# Learned estimates of DFT results for real and hypothetical materials

With ML-r2SCAN+rVV10, we obtain for VRbCs₂S₄ [Fddd] a mean phonon frequency of 167 cm-1.
With ML-r²SCAN, we obtain for AlYS₂O₄F₂ [C2/c] a mean phonon frequency of 397 cm-1.
With ML-r²SCAN, we obtain for Be₃Zn₄Ge₃O₁₂Te [P-43n] a mean phonon frequency of 420 cm-1.
Calculations on IrV₆O₁₂ [R-3] with ML-r²SCAN yield a mean phonon frequency of 382 cm-1.
Calculations on AuLi₅F₄ [Pbca] with ML-r²SCAN yield a mean phonon frequency of 308 cm-1.
Calculations on Ta3NbGa2C [Imm2] with ML-r²SCAN yield a mean phonon frequency of 231 cm-1.
With ML-r²SCAN, we obtain for Ba2Cu2SrO2S2 [I4/mmm] a mean phonon frequency of 171 cm-1.
With ML-r²SCAN, we obtain for Ba₃InB₃O₉ [R-3] a mean phonon frequency of 454 cm-1.
Calculations on SnYSeTe [P-6m2] with ML-r2SCAN+rVV10 yield a mean phonon frequency of 108 cm-1.
Calculations on NaRb₂AsCl₆ [P2₁/c] with ML-r2SCAN+rVV10 yield a mean phonon frequency of 126 cm-1.
Calculations on Sr2GePN [P21/m] with ML-r²SCAN yield a mean phonon frequency of 207 cm-1.
With ML-r2SCAN+rVV10, we obtain for MgZn2Se3 [Imm2] a mean phonon frequency of 168 cm-1.
With ML-r²SCAN, we obtain for Cs₃B₂₀ [Cmmm] a mean phonon frequency of 593 cm-1.
Calculations on K₃CuC₄N₄ [R3c] with ML-r²SCAN yield a mean phonon frequency of 420 cm-1.
Calculations on Fe₃Ca₉O₂ [C2/m] with ML-r²SCAN yield a mean phonon frequency of 174 cm-1.
With ML-r2SCAN+U, we obtain for MoCrO₄Cl [C2/m] a mean phonon frequency of 373 cm-1.
With ML-r²SCAN, we obtain for CuBeGaSe3 [Cm] a mean phonon frequency of 208 cm-1.
With ML-r²SCAN, we obtain for MgNi2As2 [Fm-3m] a mean phonon frequency of 167 cm-1.
Calculations on TeVO₄ [I4₁md] with ML-r2SCAN+U yield a mean phonon frequency of 370 cm-1.
Calculations on ZnKH₃ [Pnma] with ML-r²SCAN yield a mean phonon frequency of 620 cm-1.
Calculations on AlRh₃O₆ [R-3] with ML-r²SCAN yield a mean phonon frequency of 421 cm-1.
With ML-r²SCAN, we obtain for Ti3C2O [Immm] a mean phonon frequency of 411 cm-1.
With ML-r²SCAN, we obtain for Rh₃WB [Pm-3m] a mean phonon frequency of 228 cm-1.
Calculations on Co₄Ga₈Hf₃Ba₅Si₆O₃₉ [P2₁] with ML-r²SCAN yield a mean phonon frequency of 397 cm-1.
Calculations on AlNaSi₂N₄ [Pc] with ML-r²SCAN yield a mean phonon frequency of 533 cm-1.
Calculations on MnTe₂As₅ [P4₂/nbc] with ML-r2SCAN+U yield a mean phonon frequency of 127 cm-1.
Calculations on Ca₂SF₂ [P-3m1] with ML-r²SCAN yield a mean phonon frequency of 231 cm-1.
Calculations on tetragonal Ta₂Bi₂SrO₉ with ML-r²SCAN yield a mean phonon frequency of 305 cm-1.
Calculations on Hg₄NbTa₇S₂₄ [P-6m2] with ML-r²SCAN yield a mean phonon frequency of 218 cm-1.
Calculations on La₂O₂CN₂ [P-3m1] with ML-r²SCAN yield a mean phonon frequency of 417 cm-1.
Calculations on Ca3AsP [P21/c] with ML-r2SCAN+rVV10 yield a mean phonon frequency of 174 cm-1.
With ML-r2SCAN+U, we obtain for In₂CoO₄ [Fd-3m] a mean phonon frequency of 326 cm-1.